Estimated by a model fitted to DFT

Q: What does ML-r2SCAN+rVV10 give for Fd-3m ZrMo2(100) on Fm-3m KBr(100) (remark: this method failed a lab check: work of separation)?
A: The work of separation is 0.68 J/m².